Estimates for ideal, clean interfaces

cubic ScRh3(111) with a cubic Co(111) overlayer by surrogate r²SCAN+rVV10 → work of separation W_sep 3.97 J/m²
P63mc AlN(10-10) on I41/amd TbAsO4(110) by surrogate r²SCAN+rVV10 → work of separation W_sep 1.87 J/m²
Rh(111) on Ti-ended CaTiO3(010) (orthorhombic perovskite structure) by surrogate r²SCAN+rVV10 (remark: this method failed a lab check: a work of adhesion's change between two substrates) → work of separation W_sep 1.6 J/m²
cubic NbN(100) with a hexagonal Cd(10-11) overlayer by surrogate r²SCAN+rVV10 → work of separation W_sep 1.13 J/m²
I41/amd YSi2(001) on Fm-3m Ni(100) by surrogate r²SCAN+rVV10 → work of separation W_sep 4.09 J/m²
tetragonal Nb4N5(001) with a cubic HoRh(100) overlayer by surrogate r²SCAN+rVV10 → work of separation W_sep 3.15 J/m²
orthorhombic ZrGe2(021) with a hexagonal Zr5Si3(10-10) overlayer by surrogate r²SCAN+rVV10 → work of separation W_sep 3.12 J/m²
orthorhombic Ir2Si(001) with a tetragonal Ba2Nb5O9(001) overlayer by surrogate r²SCAN+rVV10 → work of separation W_sep 1.94 J/m²
orthorhombic Nb2C(100) with a cubic NiAl(110) overlayer by surrogate r²SCAN+rVV10 → work of separation W_sep 3.12 J/m²
cubic Xe(111) with a cubic CdF2(111) overlayer by surrogate r²SCAN+rVV10 → work of separation W_sep 0.18 J/m²
I4/mmm MoSi2(101) on I4/mmm HfH2(101) by surrogate r²SCAN+rVV10 → work of separation W_sep 2.91 J/m²
Pm-3m AuZn(111) on Fm-3m NdTe(100) by surrogate r²SCAN+rVV10 → work of separation W_sep 1.51 J/m²
F-43m CdSe(110) on P4mm PbTiO3(210) by surrogate r²SCAN+rVV10 → work of separation W_sep 0.73 J/m²
cubic DyNiSb(110) with a cubic ScNiSb(110) overlayer by surrogate r²SCAN+rVV10 → work of separation W_sep 2.84 J/m²
rhombohedral TlBiS2(01-12) with a cubic Fe(100) overlayer by surrogate r²SCAN+rVV10 (remark: this method failed a lab check: work of separation) → work of separation W_sep 2.1 J/m²
NiAl(110)/SrMoO4(112) interface by surrogate r²SCAN+rVV10 (remark: this method failed a lab check: a work of adhesion's change between two substrates) → work of separation W_sep 0.76 J/m²
Fm-3m NbN(100) on P-3m1 CaMg2As2(0001) by surrogate r²SCAN+rVV10 (remark: this method failed a lab check: work of separation) → work of separation W_sep 1.04 J/m²
hexagonal Hf5Ge3(10-10) with a cubic TbHg(100) overlayer by surrogate r²SCAN+rVV10 → work of separation W_sep 3.09 J/m²
tetragonal PbF4(001) with a cubic CoSi(110) overlayer by surrogate r²SCAN+rVV10 (remark: this method failed a lab check: work of separation) → work of separation W_sep 2.45 J/m²
monoclinic SrGeO3(11-1) with a rhombohedral NiS(11-20) overlayer by surrogate r²SCAN+rVV10 (remark: this method failed a lab check: work of separation) → work of separation W_sep 0.51 J/m²
cubic TaN(100) with a cubic HoHg(110) overlayer by surrogate r²SCAN+rVV10 → work of separation W_sep 2.25 J/m²
Fm-3m ErSb(100) on Pmn21 Cu2ZnSiS4(010) by surrogate r²SCAN+rVV10 (remark: this method failed a lab check: work of separation) → work of separation W_sep 0.59 J/m²
C2/m Hf2Te(001) on P-3m1 Ta2C(01-11) by surrogate r²SCAN+rVV10 → work of separation W_sep 1.96 J/m²
trigonal CaCd2As2(10-11) with a rhombohedral FeBO3(0001) overlayer by surrogate r²SCAN+rVV10 → work of separation W_sep 1.16 J/m²
cubic CdSe(110) with a cubic YNiBi(110) overlayer by surrogate r²SCAN+rVV10 → work of separation W_sep 1.58 J/m²
Pnma SrCO3(101) on Pca21 HfO2(100) by surrogate r²SCAN+rVV10 → work of separation W_sep 1.2 J/m²
hexagonal Mg(10-10) with a tetragonal W5Si3(101) overlayer by surrogate r²SCAN+rVV10 → work of separation W_sep 2.61 J/m²
Fm-3m SnF3(100) on I4/m Ba2CaWO6(110) by surrogate r²SCAN+rVV10 → work of separation W_sep 1.51 J/m²
rhombohedral MgAl2Se4(0001) with a cubic BAs(111)A overlayer by surrogate r²SCAN+rVV10 → work of separation W_sep 0.27 J/m²
TiAl(101) on VB(101) (CrB structure) by surrogate r²SCAN+rVV10 (remark: this method has passed no lab check, and failed one on pairs that react) → work of separation W_sep 4 J/m²
rhombohedral RbHoS2(10-11) with a cubic Pd(111) overlayer by surrogate r²SCAN+rVV10 (remark: this method failed a lab check: work of separation) → work of separation W_sep 1.2 J/m²
orthorhombic YGe3(001) with an orthorhombic CrB(010) overlayer by surrogate r²SCAN+rVV10 → work of separation W_sep 3.83 J/m²